{"formula": "Y3Pt2Pd2Si4", "sg": "P4/mmm", "xc": "ML-DFT-r2SCAN", "estimated electronic band gap [eV]": 0.00}
{"formula": "interface of Zn0.625Cd0.375Se0.5Te0.5 with Al0.5Ga0.5As0.125Sb0.875, coherently strained to (001)-oriented GaSb", "xc": "ML-HSE06 with spin–orbit coupling", "remark": "this method failed a lab check", "conduction-band edge of the second layer above that of the first layer [eV]": 0.47}